{"compound": "Fe2SiS4", "space_group": "Pnma", "system": "interstitial Fe", "method": "ML-r²SCAN with HSE06 band edges", "remark": "further charges may be stable", "E(0/1-) - E_VBM [eV]": 2.15}
{"compound": "Si2Se3S", "space_group": "Cm", "system": "Cu replacing Si", "method": "ML-r²SCAN+rVV10 with HSE06 band edges", "remark": "further charges may be stable", "E(0/1-) - E_VBM [eV]": 1.24}
{"compound": "Li2CaSi", "space_group": "P-43m", "system": "vacant Li site", "method": "ML-hybrid DFT (HSE06)", "remark": "further charges may be stable", "E(0/1-) - E_VBM [eV]": 0.00}
{"compound": "ZnBeTe2", "space_group": "Pmn2_1", "system": "N replacing Te", "method": "ML-r²SCAN+rVV10 with HSE06 band edges", "remark": "further charges may be stable", "E(0/1-) - E_VBM [eV]": 0.02}
{"compound": "Zn2TeSe", "space_group": "Cm", "system": "Al replacing Zn", "method": "ML-r²SCAN+rVV10 with HSE06 band edges", "remark": "further charges may be stable", "E(0/1-) - E_VBM [eV]": 2.18}
{"compound": "zinc diarsenide (ZnAs2)", "space_group": "P4_32_12", "system": "C replacing As", "method": "ML-hybrid DFT (HSE06)", "remark": "further charges may be stable", "E(0/1-) - E_VBM [eV]": 0.17}
{"compound": "dibarium stannate (Ba2SnO4)", "space_group": "I4/mmm", "system": "K replacing Ba", "method": "ML-hybrid DFT (HSE06)", "remark": "further charges may be stable", "E(0/1-) - E_VBM [eV]": 0.60}
{"compound": "CaAl4O7", "space_group": "C2/c", "system": "Be on Al's site", "method": "ML-r²SCAN with HSE06 band edges", "remark": "further charges may be stable", "E(0/1-) - E_VBM [eV]": 1.76}